Estimates, from a fitted model

# ML-estimated highest phonon frequency [cm-1]; ML-estimated Debye temperature θ_D [K]
PrH3CS0.92Se0.08O7 | 2900 343
ErAlO3 | 730 598
Co4 K1 O8 | 790 354
Cu1 I5 In1 | 170 120
Cr4P2O9 (P-3c1) | 1000 527
Dy(KO)3 | 480 299
Ti₀.₇Zn₀.₃N | 630 687
B3 Cl3 O6 Te1 | 1600 263